# Neural-network predictions for materials that may not exist (not simulated directly)

ML-r²SCAN+rVV10 run on PtS2 monolayer contacted by NiAl(110) finished: W_ad (unrelaxed) = 1.35 J/m2
ML-r²SCAN+rVV10 run on monolayer MoSi2N4 on Mo(100) finished: W_ad (unrelaxed) = 1.06 J/m2